Ba4MgAl5Zn3Ag (I-4m2) / ML-r2SCAN+rVV10 / modulus of rigidity (G) 20.1 GPa
KAl2SbO6 (#1), point defect V(O), at the chemical potential limit most favorable to the defect / ML-r2SCAN with HSE06 band edges (remark: further charges may be stable) / defect formation energy E^f for a mid-gap Fermi level 1.85 eV
1L-WSSe (Se side down) on a ZrSiS electrode / ML-r2SCAN+rVV10 / energy per unit area to separate the interface into unrelaxed slabs 0.30 J/m²
K2SbC2 (#164) / ML-r²SCAN / ε_inf 5.19
glassy Te-Si-Sb-Mg (33 at.% Si, 11 at.% Sb and 8 at.% Mg, balance Te) / ML-r2SCAN with HSE06's shift (remark: a learned potential made the glass; this method failed a lab check) / predicted E_Tauc 1.07 eV
cobalt zinc silicide Co2ZnSi (#225) / ML-r²SCAN / bulk resistivity at room temperature 6.0 μΩ-cm
potassium thallium lutetium fluoride KTl2LuF6 (#188) / ML-r²SCAN / m_e* 0.68 m₀
ordered Hf0.75Ti0.25N (0001) surface (#166) / ML-RPBE / RPBE adsorption energy of O -2.22 eV
Y3Mg7Ru intermetallic (#194) / ML-r²SCAN / predicted bandgap 0.00 eV
Os(0001)/LiTaO3(11−20) / ML-r2SCAN+rVV10 with HSE06 band edges / Schottky barrier height for electrons 1.81 eV
Sr4TeAu2Br2O6 (#12) / ML-HSE06 / predicted bandgap 2.80 eV
cobalt tin fluoride CoSnF7 (#148) / ML-r2SCAN+U+rVV10 / predicted bandgap 2.54 eV